Surrogate-model predictions

4H-carborundum, vanadium interstitial defect complexed with a vanadium interstitial defect by ML-HSE06 → association energy (vanadium_i (q = +1) + vanadium_i (q = +1) ⇌ (vanadium_i–vanadium_i) (q = +2), energy cost of separating the pair) 1.3 eV
monoclinic indium gallium zinc oxide (space group P2/m), niobium atom occupying a zinc lattice site complexed with an oxygen vacancy defect, alloy in an ordered configuration by estimated HSE06 (remark: shallow levels aren't counted) → (+5/+3) CTL above the VBM 1.69 eV
cubic indium sesquioxide, sodium atom occupying an indium lattice site complexed with a zirconium atom occupying an indium lattice site by ML-HSE06 → association energy (Na_In (q = 0) + Zr_In (q = +1) ⇌ (Na_In–Zr_In) (q = +1), energy cost of separating the pair) 0.32 eV
cubic gallium(III) antimonide, carbon atom occupying an antimony lattice site complexed with an yttrium atom occupying a gallium lattice site by ML-estimated HSE06 → association energy (E_F at midgap, energy cost of separating the pair) 0.46 eV
cubic scandium(III) oxide (space group Ia-3), migration of the zirconium interstitial, bixbyite, 2+ charge state by ML-predicted r2SCAN → migration barrier 2.2 eV
cubic zinc telluride (space group F-43m), vacancy-assisted diffusion of substitutional tin on zinc sites, zinc-blende, neutral charge state by ML-r2SCAN → migration barrier 1.51 eV
GaN (space group P63mc), O migration by the vacancy mechanism, wurtzite, on N's site, paired with a vacancy of N, charge +4 by ML-predicted r2SCAN → migration barrier 2.4 eV
beta-Si3N4 (space group P63/m), Be on Si's site next to Mg on Si's site by ML-HSE06 → association energy (Be_Si (q = 0) + Mg_Si (q = 0) ⇌ (Be_Si–Mg_Si) (q = 0), energy cost of separating the pair) 1.29 eV
tungstenite (tungsten(IV) sulfide) (space group P6_3/mmc), gallium atom occupying a tungsten lattice site complexed with a nitrogen atom occupying a sulfur lattice site by estimated HSE06 → association energy (Ga_W (q = -1) + N_S (q = 0) ⇌ (Ga_W–N_S) (q = -1), energy cost of separating the pair) 0.1 eV
cubic gallium monophosphide (space group F-43m), migration of the tungsten interstitial, zinc-blende, 1+ charge state by ML-predicted r2SCAN → migration barrier 1.26 eV
monoclinic HfO2 (space group P21/c), Ni on Hf's site next to W on Hf's site by surrogate HSE06 (remark: shallow levels aren't counted) → (+2/+1) CTL above the VBM 1.06 eV
baddeleyite (zirconium oxide), zirconium divacancy by surrogate HSE06 (remark: shallow levels aren't counted) → (-4/-6) CTL below the CBM 2.5 eV